Machine-learning estimates, not calculations

surrogate HSE06 run on alpha-Al2O3 (R-3c), Ga on Al's site next to P on Al's site finished: E_bind (neutral defects, > 0 is attractive) = 0.13 eV
surrogate HSE06 run on 4H-SiC (P63mc), Pt on C's site next to Sc on Si's site finished: E_bind ((Pt(C)-Sc(Si))•• from Pt(C)•• + Sc(Si)×, > 0 is attractive) = 1.9 eV
ML-estimated HSE06 run on monoclinic hafnium oxide (P2₁/c, monoclinic), (Va(Hf) + Cuᵢ) complex finished: E_bind (neutral defects, > 0 is attractive) = 6.87 eV
ML-HSE06 run on α-quartz germanium dioxide (P3₁21, trigonal), (F(O) + Li(Ge)) complex finished: E_bind ((F(O)-Li(Ge))′′ from F(O)• + Li(Ge)′′′, > 0 is attractive) = 3.71 eV
ML-estimated HSE06 run on gallium nitride (GaN), (Ti(Ga) + W(Ga)) complex finished: E_bind ((Ti(Ga)-W(Ga))•••• from Ti(Ga)• + W(Ga)•••, > 0 is attractive) = -1.35 eV
estimated HSE06 run on ordered Hf₀.₅Zr₀.₅O₂ (Pc, monoclinic), (Sr(Hf) + Fᵢ) complex, alloy in an ordered configuration finished: E_bind ((Sr(Hf)-Fᵢ)′′′ from Sr(Hf)′′ + Fᵢ′, > 0 is attractive) = 0.42 eV
ML-predicted HSE06 run on β-Si3N4 (P63/m), Zn on Si's site next to a vacancy of N (remark: shallow levels aren't counted) finished: (1-/2-) thermodynamic transition level below the conduction band edge = 1.31 eV